# ML estimates for real and hypothetical materials (not calculations)

With ML-DFT-HSE06, we obtain for SrIr(PO4)2 (C2/m) an estimated band gap of 1.7 eV.

With ML-DFT-HSE06, we obtain for rhombohedral CuTi4O2 (No. 166) an estimated band gap of 0.0 eV.

Calculations on monoclinic V6Si9P6Pd9O8 (No. 4) with ML-DFT-HSE06 yield an estimated band gap of 0.0 eV.

With ML-DFT-HSE06, we obtain for orthorhombic Au10Pd2Sc9Ba3 (No. 74) an estimated band gap of 0.0 eV.

Calculations on K5Na(S2O6)2Cl2 (P4/mnc) with ML-DFT-HSE06 yield an estimated band gap of 6.7 eV.

Calculations on tetragonal InLiGe2N4 (No. 121) with ML-DFT-HSE06 yield an estimated band gap of 2.7 eV.

With ML-DD-RSH-CAM with spin-orbit coupling, we obtain for rhombohedral WSr3Se6 (No. 148) an estimated band gap of 1.4 eV.

With ML-DFT-HSE06, we obtain for monoclinic Co6Ca4MgO16 (No. 8) an estimated band gap of 1.9 eV.

Calculations on Ba2Pt6GeB (R-3m) with ML-DFT-HSE06 yield an estimated band gap of 0.0 eV.

Calculations on monoclinic MgAgKS2 (No. 6) with ML-DFT-HSE06 yield an estimated band gap of 2.8 eV.

With ML-DFT-HSE06, we obtain for orthorhombic MgSr2S3 (No. 17) an estimated band gap of 3.7 eV.

With ML-DFT-HSE06, we obtain for trigonal Zr5K4O12 (No. 164) an estimated band gap of 4.5 eV.

Calculations on tetragonal Al5Cu2Li3S10 (No. 122) with ML-G0W0 with spin-orbit coupling yield an estimated band gap of 3.8 eV.

Calculations on triclinic BaClF6 (No. 2) with ML-DFT-HSE06 yield an estimated band gap of 3.7 eV.

Calculations on trigonal Hg3GeS2F6 (No. 164) with ML-DFT-HSE06 yield an estimated band gap of 4.3 eV.

With ML-HSE06+D3, we obtain for trigonal PdIn11Ge12Se36 (No. 150) an estimated band gap of 0.8 eV.

With ML-DFT-HSE06, we obtain for cubic RuInRa2O6 (No. 225) an estimated band gap of 2.4 eV.

Calculations on rhombohedral ordered InAsSe2.25S0.75 (No. 148) with ML-DFT-HSE06 yield an estimated band gap of 1.5 eV.

With ML-DFT-HSE06, we obtain for monoclinic CaMo3O13Fe3 (No. 11) an estimated band gap of 2.1 eV.

Calculations on monoclinic TmSe2S (No. 11) with ML-DFT-HSE06 (remark: 4f levels left out) yield an estimated band gap of 0.0 eV.

Calculations on rhombohedral ScCu3Se3 (No. 148) with ML-DFT-HSE06 yield an estimated band gap of 1.6 eV.

Calculations on monoclinic Ca2P2S6 (No. 12) with ML-DFT-HSE06 yield an estimated band gap of 3.8 eV.

With ML-DFT-HSE06, we obtain for YbRhF6 (Fm-3m) an estimated band gap of 3.7 eV.

With ML-DFT-HSE06, we obtain for orthorhombic Mg7CaO8 (No. 42) an estimated band gap of 5.6 eV.